| crystal | method | remark | work of separation [J/m²] |
|---|---|---|---|
| Os(0001) on a B-ended CuAl2-structured W2B(001) substrate | ML-r2SCAN+rVV10 | this method failed a lab check | 5.2 |
| Al(111) on AlF3(10−10) (rhombohedral trifluoride structure) | ML-r2SCAN+rVV10 | this method failed a lab check | 0.2 |